Estimates from a network trained on simulations for real and hypothetical materials.

At the ML-HSE level, CuFe2Rb5S (P4/mmm, No. 123) shows a predicted E_gap of 0.55 eV.
According to ML-r²SCAN, Cr6K2MoN12Nb2 (P-62m, No. 189) has a ΔE_f of -0.77 eV per atom.
At the ML-r²SCAN level, B4P2S2Ti5Y5 (I-4, No. 82) shows a predicted E_gap of 0.00 eV.
At the ML-r2SCAN+rVV10 with HSE06 band edges level, Bi on S's site in Ga6Bi8S6O15 (Cm) (in the growth that favours it most) (remark: further charges may be stable) shows a defect formation energy with E_F halfway between the VBM and CBM of 1.48 eV.
According to ML-HSE06 with spin-orbit coupling where it matters, over all directions, ordered SnSe0.2S0.8 (P2_1, No. 4) (carriers: electrons) has an effective mass of electrons of 0.37 m_0.
At the ML-r²SCAN level, Au6Co2MgO6Sr7 (P-1, No. 2) (remark: without LO-TO splitting) shows a top zone-centre optical mode of 568 cm^-1.
At the ML-r2SCAN+rVV10 with HSE06 band edges level, a fluorine dopant on a tellurium site (F_Te) in ordered CdTe0.5Se0.5 (P-4m2, No. 115) (in the growth regime where the defect forms most readily) (remark: further charges may be stable) shows a defect formation energy with E_F halfway between the VBM and CBM of 0.89 eV.
At the ML-r²SCAN level, AuBa2Sn2 (C2/m, No. 12) shows a resistivity ρ at 300 K of 95 μΩ-cm.
At the ML-RPBE level, the AgGa2Zr(111) surface (P4/mmm, No. 123) shows a ΔE_CO* (RPBE) of -1.12 eV.
At the ML-HSE06+D3 level, YGdO3 (P212121) shows a predicted E_gap of 5.96 eV.
According to ML-HSE, a neutral vacant oxygen site (Va_O) in CrCu2Mg6O11 (P2_1, No. 4) (O-rich) has a defect formation energy of 1.56 eV.
At the ML-r²SCAN level, PbTc on amorphous Al2O3 (remark: a learned potential made the glass; this method failed a lab check) shows an effective gate work function φ_m,eff of 4.11 eV.
According to ML-r2SCAN+rVV10, CLa3Te2 (C2/c, No. 15) has a bulk modulus B of 63 GPa.
According to ML-r²SCAN, AlAu4CoGa6Nb (Pm, No. 6) has a plasma frequency ω_p of 3.73 eV.
According to ML-r²SCAN, amorphous La22.2Si12.2Ti2.6O63 (remark: a learned potential made the glass) has a predicted electronic gap counting tail states of 3.95 eV.
According to ML-r²SCAN, CaIrZn2 (P-3, No. 147) has an unscreened plasma frequency ω_p from the r²SCAN functional of 3.89 eV.
At the ML-r2SCAN+rVV10 level, AcRbS4Si (P2_1/m, No. 11) shows a shear modulus G of 13.3 GPa.
At the ML-r2SCAN+rVV10 level, amorphous P–Zr–Ta–Y–O–N (18.4 at.% P, 8.3 at.% Zr, 5.9 at.% Ta, 2.1 at.% Y, 35.3 at.% O and 30.1 at.% N) (remark: a learned potential made the glass) shows an E of 117 GPa.
According to an ML model of the study of a defect (r2SCAN, against HSE06's band edges), a rhodium dopant on a titanium site (Rh_Ti) in N2OTi2 (P1, No. 1) (remark: further charges may be stable) has an E_form (mid-gap Fermi level, growth conditions favoring the defect) of 2.44 eV.
At the ML-r2SCAN+rVV10 level, amorphous TiAs (atomic ratio Ti:As = 66:34) (remark: a learned potential made the glass) shows a mass density (ρ) of 5.13 g/cm3.
According to ML-HSE, F2Pt3Se6Tl2 (P-3m1, No. 164) has an electronic dielectric constant of 9.4.
At the ML-r2SCAN+D3 level, amorphous GeSiTeSe (atomic ratio Ge:Si:Te:Se = 19:24:41:16) (remark: a learned potential made the glass) shows a predicted electronic band gap ignoring tail states of 1.33 eV.
At the ML-HSE level, K2Se9Si4 (P6_3/m, No. 176) shows an electronic dielectric constant of 4.85.
At the ML-r²SCAN level, AgF4H2Hg (I422, No. 97) shows a hole mass of 5.0 m_0.